Surrogate-model predictions

compound; case; method; binding energy associated with Se_O(+2) + Si_Hf(0) → Se_O–Si_Hf(+2) [eV]
Hf0.5Zr0.5O2 in hafnia's polar orthorhombic form, with Hf and Zr in alternate (001) planes; Se on O's site next to Si on Hf's site; estimated HSE06; 2.01